Output of a DFT surrogate for known or invented materials (not first-principles results).

[ML-DFT-r2SCAN] Mg5InSb4 (space group P2/m): plasma frequency = 2.4 eV
[ML-DFT-r2SCAN] amorphous SiO2/HfO2 with an oxide layer of 50% C and 50% Tc (remark: a learned potential made the glass; this method failed a lab check; the HfO2 is largely crystalline): threshold shift = -0.36 V
[ML-r²SCAN, quasi-harmonic to first order] La2Cr2C3 (space group C2/m): mean linear thermal expansion at 300 K by r2SCAN = 7 10⁻⁶/K
[ML-DFT-r2SCAN] SrMg3Ge4O12 (space group C2): static permittivity = 9
[ML-r²SCAN+rVV10 with HSE06 band edges] OsInGa2 (space group Pmn21), Ga vacancy (remark: further charges may be stable): transition level above valence band (0/-1) = 0.3 eV
[ML-r²SCAN+D3] non-crystalline Ge29Ga28Se35Te8 (remark: a learned potential made the glass): predicted gap without tail states = 1.5 eV
[ML-r²SCAN+rVV10] film of Ce(001) on KCl(110) (rock salt structure) (remark: this method failed a lab check): work of separation = 0.5 J/m²
[ML-r²SCAN+rVV10 with HSE06 band edges] film of Cr(110) on NaTaO3(010) (orthorhombic perovskite structure): electron barrier = 0.1 eV
[ML-r²SCAN+rVV10 with HSE06 band edges] film of Cu(111) on Ta3N5(110) (pseudobrookite structure): electron barrier = 0.3 eV
[ML-DFT-r2SCAN] Li4IrN2 (space group P63/mmc): energy of formation = -0.4 eV/atom
[ML-r²SCAN+rVV10] BL VAg2Se4 (remark: this method failed a lab check): work of separation = 0.33 J/m²
[ML-DFT-r2SCAN] Ti2Zr (space group P-3m1), (0001) surface: work function = 3.8 eV
[ML-r²SCAN+rVV10] non-crystalline 21.2Bi2O3–38.8ZrO2–25.5SiO2–14.5SrO (mol%) (remark: a learned potential made the glass): formation energy = -2.7 eV/atom
[ML-DFT-r2SCAN] LaMg8In2NiPd (space group P2/m): predicted band gap = 0.0 eV
[ML-DFT-r2SCAN] Pt2HfAl (space group Fm-3m) (remark: without LO-TO splitting): top optical phonon = 229 cm-1
[ML-DFT-r2SCAN] Ni8AlTe2 (space group P3m1): energy of formation = -0.2 eV/atom